Approximate values from a learned model for materials that may not exist (not calculations).

ML-r2SCAN run on La₄GaGeAs₂ in No. 38 finished: elastic constant (C33) = 116 GPa